{"compound": "Bi4MnO7", "space_group": "C2/m", "method": "ML-r2SCAN shifted to the HSE06 gap", "birefringence Δn at 589 nm": 0.156}
{"compound": "RbSb2Bi3S5", "space_group": "Cmcm", "method": "ML-r2SCAN shifted to the HSE06 gap", "birefringence Δn at 589 nm": 0.65}
{"compound": "triclinic C14H22CoN4O12", "space_group": "P-1", "method": "ML-r2SCAN+rVV10 shifted to the HSE06 gap", "birefringence Δn at 589 nm": 0.37}
{"compound": "orthorhombic BiPoONF2", "space_group": "Pmm2", "method": "ML-r2SCAN shifted to the HSE06 gap", "birefringence Δn at 589 nm": 0.32}
{"compound": "tetragonal InCs2Cl5", "space_group": "I4/mcm", "method": "ML-r2SCAN+rVV10 shifted to the HSE06 gap", "birefringence Δn at 589 nm": 0.0135}
{"compound": "Hf2Pt2GaBi", "space_group": "I-42d", "method": "ML-r2SCAN shifted to the HSE06 gap", "birefringence Δn at 589 nm": 0.140}
{"compound": "trigonal FeAlN2", "space_group": "P3m1", "method": "an ML model of an independent-particle absorption spectrum (r2SCAN+rVV10, shifted to HSE06's gap)", "birefringence Δn at 589 nm": 0.173}
{"compound": "trigonal RbAgMoCl6", "space_group": "P312", "method": "ML-r2SCAN+U+rVV10 shifted to the HSE06 gap", "birefringence Δn at 589 nm": 0.38}
{"compound": "triclinic YBi3S6", "space_group": "P-1", "method": "ML-r2SCAN+rVV10 shifted to the HSE06 gap", "birefringence Δn at 589 nm": 0.224}
{"compound": "tetragonal CsPb2F5", "space_group": "I4/mmm", "method": "ML-r2SCAN+rVV10 shifted to the HSE06 gap", "birefringence Δn at 589 nm": 0.063}
{"compound": "monoclinic Rb2CeTmSe4", "space_group": "P2/m", "method": "ML-r2SCAN+rVV10 shifted to the HSE06 gap", "birefringence Δn at 589 nm": 0.102}
{"compound": "Ca9Al7In3As16", "space_group": "Pmmm", "method": "ML-r2SCAN+rVV10 shifted to the HSE06 gap", "birefringence Δn at 589 nm": 0.175}
{"compound": "triclinic Si16H20ZnO10", "space_group": "P-1", "method": "ML-r2SCAN+rVV10 shifted to the HSE06 gap", "birefringence Δn at 589 nm": 0.139}
{"compound": "K4Nb2FS10", "space_group": "Pca21", "method": "ML-r2SCAN+rVV10 shifted to the HSE06 gap", "birefringence Δn at 589 nm": 0.246}
{"compound": "monoclinic MnGeO2", "space_group": "P2_1", "method": "ML-r2SCAN+U+rVV10 shifted to the HSE06 gap", "birefringence Δn at 589 nm": 0.30}
{"compound": "monoclinic CuVF5", "space_group": "P2_1/c", "method": "ML-r2SCAN+U shifted to the HSE06 gap", "birefringence Δn at 589 nm": 0.26}